Surrogate-model predictions

1. NbSi₂(0001)/Fe₂O₃(0001) stack: ML-predicted r²SCAN+rVV10 (remark: this method failed a lab check: work of separation) W_sep 2.07 J/m2
2. Cd(0001)/scheelite-type CaWO₄(112) interface: ML-predicted r²SCAN+rVV10 (remark: this method failed a lab check: a work of adhesion's change between two substrates) W_sep 0.44 J/m2
3. Pm-3m SrHg(100) on P-4m2 InGaAs2(001) [zincblende (100)]: ML-predicted r²SCAN+rVV10 (remark: this method failed a lab check: work of separation) W_sep 1.81 J/m2
4. Fm-3m Ag(110) on Fd-3m MgCu2(111): ML-predicted r²SCAN+rVV10 W_sep 2.41 J/m2